Machine-learning estimates, not calculations

## hexagonal LiPd(0001) deposited on hexagonal Mg(10-11)
ML-estimated r2SCAN+rVV10 results
work of separation W_sep: 2.88 J/m2

## Fm-3m GeTe(110) on P21/m ZrS3(001)
ML-estimated r2SCAN+rVV10 results
work of separation W_sep: 0.3 J/m2

## monoclinic CoGe(001) deposited on cubic CsF(100)
ML-estimated r2SCAN+rVV10 results
remark: this method failed a lab check: work of separation
work of separation W_sep: 0.82 J/m2

## tetragonal TiAl(110) deposited on tetragonal Sr4P2O(101)
ML-estimated r2SCAN+rVV10 results
remark: this method failed a lab check: work of separation
work of separation W_sep: 1.18 J/m2

## α-V3S(110) deposited on C15 YPt2(111)
ML-estimated r2SCAN+rVV10 results
work of separation W_sep: 3.15 J/m2

## I4/mcm Co2B(101) on P63/mmc LiO(0001)
ML-estimated r2SCAN+rVV10 results
remark: this method failed a lab check: work of separation
work of separation W_sep: 0.87 J/m2

## Zn(0001) on NiGe(111) (MnP type)
ML-estimated r2SCAN+rVV10 results
remark: this method has passed no lab check, and failed one on pairs that react
work of separation W_sep: 1.38 J/m2

## tetragonal Ta2Se(001) deposited on cubic K2PtCl6(111)
ML-estimated r2SCAN+rVV10 results
remark: this method failed a lab check: work of separation
work of separation W_sep: 0.36 J/m2

## R-3c Ti2O3(01-12) on R-3c Cr2O3(01-12)
ML-estimated r2SCAN+rVV10 results
remark: this method failed a lab check: work of separation
work of separation W_sep: 3.55 J/m2

## Fd-3m LaPt2(110) on Fm-3m K2Pt(110)
ML-estimated r2SCAN+rVV10 results
remark: this method failed a lab check: work of separation
work of separation W_sep: 1.48 J/m2

## tetragonal SrAu2O4(112) deposited on tetragonal BAsO4(100)
ML-estimated r2SCAN+rVV10 results
work of separation W_sep: 1.24 J/m2

## C2/c Ta2O5(110) on F-43m GaN(110)
ML-estimated r2SCAN+rVV10 results
work of separation W_sep: 1.42 J/m2

## Pm-3m Ni3Ge(111) on Pm-3m YPt3(111)
ML-estimated r2SCAN+rVV10 results
work of separation W_sep: 3.42 J/m2

## P21/c Co2Al9(001) on P-6m2 WC(10-10)
ML-estimated r2SCAN+rVV10 results
work of separation W_sep: 4.02 J/m2

## cubic Ge(100) deposited on tetragonal AgGaS2(101)
ML-estimated r2SCAN+rVV10 results
work of separation W_sep: 1 J/m2

## Cmcm NbB(010) on Pm-3n Mo3Ge(100)
ML-estimated r2SCAN+rVV10 results
work of separation W_sep: 4.7 J/m2